Output of a DFT surrogate for real and hypothetical materials:

ML-DD-RSH-CAM run on C21H21OP (R3), O vacancy (remark: further charges may be stable) finished: transition level above valence band (+1/0) = 1.99 eV
ML-DD-RSH-CAM run on moskvinite-(Y) (KNa2YSi6O15), Fe incorporated on the Na sublattice (Fe_Na) (remark: further charges may be stable) finished: transition level above valence band (+1/0) = 7.55 eV
ML-r2SCAN run on monoclinic ordered Mg0.875Zn0.125PtF6 (P2/c) finished: hole mass = 15.7 m_e
ML-r2SCAN with HSE06 band edges run on triclinic Ag2VO2(AsO4) (P-1), Gd incorporated on the Ag sublattice (Gd_Ag), defect formation energy minimized over growth conditions (remark: further charges may be stable) finished: formation energy with Fermi level in mid gap = 1.19 eV
ML-PBEsol+U run on SrCoIrO5 (P-1) finished: electronic permittivity = 12.3
ML-HSE06 with spin–orbit coupling run on ZnSe/Zn0.875Cd0.125S0.625Te0.375 interface, coherently strained to (001)-oriented InP (remark: this method failed a lab check) finished: hole barrier from the first layer into the second = -0.33 eV
ML-r2SCAN+rVV10 run on monoclinic NbS4 (C2/c) finished: shear modulus = 11.6 GPa
ML-r2SCAN run on ErMgTi4Fe2 (I4/mmm) finished: plasma frequency = 2.80 eV
ML-r2SCAN+rVV10 run on monoclinic MnRu2Se5 (C2/m) finished: bulk modulus = 56 GPa
ML-r2SCAN+U, with HSE06's ε∞ run on hexagonal Ba2Sn3O8 (P6_3mc) finished: static dielectric constant = 10.0
ML-HSE06 with spin–orbit coupling run on Hg0.3125Cd0.4375Mg0.25S/InGaAs (75% In) interface, coherently strained to (001)-oriented InP (remark: this method failed a lab check) finished: hole barrier from the first layer into the second = -1.27 eV
ML-r2SCAN+rVV10 run on C10H12CuN2O8S2 (P21/c) finished: hole mass = 10.6 m_e
ML-r2SCAN on a learned potential's paths run on cubic V3Si (Pm-3n), interstitial vanadium diffusion, path: the easiest finished: migration barrier = 0.05 eV
ML-r2SCAN+rVV10 run on orthorhombic Nd2BiO2(310) surface (Cmce) finished: surface energy = 1.01 J/m2
ML-HSE06 with spin–orbit coupling run on In0.5Ga0.5As0.1875P0.8125/Zn0.625Mg0.375S0.6875Se0.3125 interface, coherently strained to (001)-oriented GaAs (remark: this method failed a lab check) finished: hole barrier from the first layer into the second = 1.21 eV
ML-HSE06 with spin–orbit coupling run on Cd0.75Mg0.25S0.9375Te0.0625/Hg0.3125Zn0.25Cd0.4375S interface, coherently strained to (001)-oriented InP (remark: this method failed a lab check) finished: hole barrier from the first layer into the second = -0.13 eV
ML-r2SCAN run on tetragonal ThPt2Si2(100) surface (P4/nmm) finished: work function = 4.14 eV
ML-r2SCAN run on monoclinic SrCaTeO5 (C2/c) finished: static dielectric constant = 11.7
ML-r2SCAN+rVV10 with HSE06 band edges run on Fm-3m Ag(110) on I-42d ZnSiAs2(101) (remark: this method failed a lab check) finished: electron barrier = 1.15 eV
ML-r2SCAN+rVV10 with HSE06 band edges run on Re(10-10)/ML arsenene junction (remark: this method failed a lab check) finished: electron barrier = 1.01 eV
ML-r2SCAN run on CuAl on AlP(110) finished: interface energy = 1.28 J/m²
ML-r2SCAN, quasi-harmonic to first order run on orthorhombic LiRhMo2 (Cmcm) finished: mean linear thermal expansion at 300 K by r2SCAN = 8.7 10⁻⁶/K
ML-r2SCAN+rVV10 with HSE06 band edges run on CsNaTe (P4/nmm), In on Te's site (remark: further charges may be stable) finished: transition level above valence band (+1/0) = 1.06 eV
ML-r2SCAN with HSE06 band edges run on orthorhombic InPO4 (Cmcm), N incorporated on the O sublattice (N_O), defect formation energy minimized over growth conditions (remark: further charges may be stable) finished: formation energy with Fermi level in mid gap = 2.45 eV
ML-r2SCAN run on Ti2N on a GaSb(100) substrate finished: interface energy = 1.06 J/m²
ML-r2SCAN run on cubic Zr (Im-3m), single yttrium impurity atom finished: heat of solution from its element = 0.51 eV
ML-r2SCAN with HSE06 band edges run on SrFe2O4 (P21), interstitial O, in the growth that favours it most (remark: further charges may be stable) finished: formation energy with Fermi level in mid gap = 1.58 eV
ML-r2SCAN run on trigonal Mg3Nb2InN4(10-13) surface (P-3m1) finished: work function = 3.46 eV
ML-r2SCAN run on FeAl on a Ge(111) substrate finished: interface energy = 0.83 J/m²
ML-r2SCAN run on Nb6C5 on a 6H-SiC(000-1) substrate finished: interface energy = 1.47 J/m²
ML-r2SCAN+rVV10 with HSE06 band edges run on NaF(100) grown on Sc2Se3(111) finished: valence offset (film less substrate) = -4.49 eV
ML-r2SCAN0 run on In4Ga6O15 (R3) finished: predicted band gap = 4.65 eV